* Ag₁₅CuB₁₆O₃₂ (P1, no. 1): ML-DFT-r2SCAN static dielectric constant κ 8
* V₄Mo (I4/mmm, no. 139): ML-DFT-r2SCAN rigidity modulus 44 GPa
* SrRu₂O₄ (P31m, no. 157): ML-DFT-HSE06 predicted bandgap energy 1.2 eV
* Cd(0001)/BaO-terminated BaZrO₃(001) (cubic perovskite structure) stack: ML-r2SCAN+rVV10 (remark: this method failed a lab check) interfacial work of separation 0.6 J/m2
* (Al₂O₃)₀.₆₃₈(ZnO)₀.₂₇₆(Bi₂O₃)₀.₀₈₆ glass: ML-DFT-r2SCAN (remark: a learned potential made the glass) static dielectric constant ε0 11
* Cr(110)/SiC(110) (zinc blende structure) stack: ML-r2SCAN+rVV10 (remark: this method failed a lab check) interfacial work of separation 3.9 J/m2
* Hf3Ga3N (Fd-3m), neutral N vacancy, N-rich: ML-DFT-r2SCAN formation energy E_f 3.4 eV
* RbFe₂NiSnF₉ (C2/c, no. 15): ML-r2SCAN+U rigidity modulus 23 GPa